Rough figures, taken from calculations and perturbed at random

According to approximate HSE06, In on Ga's site next to N on O's site in beta-Ga2O3 (C2/m) (remark: In_Ga–N_O(+5) can rearrange into a lower defect; the host may rearrange around In_Ga–N_O(+5); In_Ga–N_O(+5) may not be converged; In_Ga–N_O(+4) can rearrange into a lower defect; In_Ga–N_O(+4) has rearranged away from the named sites; In_Ga–N_O(+4) may not be converged; the host may rearrange around In_Ga–N_O(+4)) has an Ec − ε(5+/4+) of 3.64 eV.